Output of a DFT surrogate for real and hypothetical materials:

| Crystal | Symmetry | Case | Functional | Remark | Result |
|---|---|---|---|---|---|
| Na2MgF4 | Pbam | - | ML-r²SCAN | - | hole mass 9 m_e |
| RbAgHfTe3 | P21/m, no. 11 | Te vacancy | ML-r²SCAN with HSE06 band edges | further charges may be stable | transition level above valence band (0/-1) 0.8 eV |
| glassy Ge32Sb11Si8Te49 | - | - | ML-r²SCAN+D3 | a learned potential made the glass | formation energy 0.1 eV/atom |
| cubic BaF2 (110) on a rock-salt NiO (100) substrate | - | - | ML-r²SCAN+rVV10 with HSE06 band edges | - | valence offset (film less substrate) -3.8 eV |